ML-HSE predicts that modified ludwigite-type Mg₂Al₂O₅ has an E_form of -2.97 eV/atom.